Rough figures, taken from calculations and perturbed at random.

Entry for Se incorporated on the N sublattice at the AlN-on-GaN(0001) interface (at a coverage of 2.85 × 10¹⁴ atoms cm⁻²): approximate HSE06 impurity transfer energy from bulk GaN to bulk AlN = 0.8 eV.
Applied to the fluorine interstitial at the interface between In0.5Al0.5As and the InP(001) substrate (at a coverage of 1.43 × 10¹⁴ atoms cm⁻²), approximate HSE06 gives the impurity transfer energy from bulk InP to bulk In0.5Al0.5As as -0.8 eV.
Approximate r2SCAN predicts the impurity transfer energy from bulk GaN to bulk Al0.25Ga0.75N for Zn incorporated on Al or Ga sites at the Al0.25Ga0.75N/GaN(0001) heterojunction interface (at a coverage of 2.85 × 10¹⁴ atoms cm⁻²) to be -0.02 eV.
In the approximate r2SCAN description of Si incorporated on Al or In sites at the In0.5Al0.5As/InP(001) heterojunction interface (at a coverage of 1.43 × 10¹⁴ atoms cm⁻²), the impurity transfer energy from bulk InP to bulk In0.5Al0.5As is about 0.21 eV.
For Mg incorporated on Al or Ga sites at the Al0.5Ga0.5As/GaAs(001) heterojunction interface (at a coverage of 1.56 × 10¹⁴ atoms cm⁻²), the approximate HSE06 impurity transfer energy from bulk GaAs to bulk Al0.5Ga0.5As is about 0.0 eV.
What does approximate HSE06 give for the partition energy ΔE_part (Si0.5Ge0.5 − Si) of the sodium interstitial defect at the interface formed by Si0.5Ge0.5 on the (111) face of silicon (at a coverage of 1.95 × 10¹⁴ atoms cm⁻²) (remark: the alloy is an ordered stand-in)? -0.23 eV.
Approximate r2SCAN predicts the impurity transfer energy from bulk GaN to bulk AlN for Zn incorporated on Al or Ga sites at the AlN/GaN(0001) heterojunction interface (at a coverage of 2.85 × 10¹⁴ atoms cm⁻²) to be 0.26 eV.
For Te incorporated on the P sublattice at the In0.5Al0.5P-on-In0.5Ga0.5P(001) interface (at a coverage of 1.55 × 10¹⁴ atoms cm⁻²), the impurity transfer energy from bulk In0.5Ga0.5P to bulk In0.5Al0.5P at the approximate r2SCAN level of theory is about 0.1 eV.
When Mn incorporated on Al or Ga sites at the Al0.5Ga0.5As/GaAs(001) heterojunction interface (at a coverage of 1.56 × 10¹⁴ atoms cm⁻²) is treated with approximate HSE06, the impurity transfer energy from bulk GaAs to bulk Al0.5Ga0.5As is about 0.1 eV.
Here the solute energy difference (germanium interior minus silicon interior) for interstitial sodium at the interface of germanium grown on (111)-oriented silicon (at a coverage of 1.95 × 10¹⁴ atoms cm⁻²) is given by approximate r2SCAN as about -0.16 eV.
The approximate r2SCAN result for the impurity transfer energy from bulk GaAs to bulk Al0.5Ga0.5As of Cd incorporated on Al or Ga sites at the Al0.5Ga0.5As/GaAs(001) heterojunction interface (at a coverage of 1.56 × 10¹⁴ atoms cm⁻²) is 0.1 eV.
In the case of Mn in place of Al, Ga or In at the interface of In0.5Al0.5As on In0.5Ga0.5As(001) (1.44×10¹⁴ per cm²), the impurity transfer energy from bulk In0.5Ga0.5As to bulk In0.5Al0.5As from approximate r2SCAN is about 0.10 eV.
For Sc incorporated on Al or Ga sites at the Al0.5Ga0.5As/GaAs(001) heterojunction interface (at a coverage of 1.56 × 10¹⁴ atoms cm⁻²), approximate HSE06 gives the impurity transfer energy from bulk GaAs to bulk Al0.5Ga0.5As as about 0.01 eV.
